ML estimates for real and hypothetical materials (not calculations).

When a-Ta-Ca-O-N (cation ratio Ta:Ca = 61:39, N/(N+O) = 0.42) is calculated with ML-r2SCAN (remark: a learned potential made the glass), the static dielectric constant is 18.5. We ran ML-r2SCAN+rVV10 with HSE06 band edges on the Pb (111)/single-layer TiS₃ junction (remark: this method failed a lab check) and found that its electron barrier is 0.19 eV. When tetragonal Au₂AgIn (space group No. 119) is calculated with ML-r2SCAN, the energy of formation is -0.14 eV per atom. When a-Si-Y-Mg-O-N (cation ratio Si:Y:Mg = 50:45:5, N/(N+O) = 0.26) is calculated with ML-r2SCAN+rVV10 (remark: a learned potential made the glass), the formation energy is -2.88 eV/atom. We ran ML-r2SCAN on monoclinic PbZr₃O₇ (space group No. 11) and found that its mean lattice thermal conductivity with one isotope of each element at 300 K by the Boltzmann equation in r2SCAN is 2.59 W/(m K). When Ag vacancy migration in monoclinic AgMgGaS₃ (space group No. 8) (ion charge: 1, path: the easiest) is calculated with ML-HSE06 on a learned potential's paths, the migration barrier is 0.65 eV. We ran ML-r2SCAN+rVV10 on a Pb (111)/orthorhombic perovskite-type NaTaO₃ (120) stack (remark: this method failed a lab check) and found that its work of separation is 0.28 J/m². We ran ML-r2SCAN on La3Ni2OsC6 (space group Immm) and found that its predicted band gap is 0.00 eV.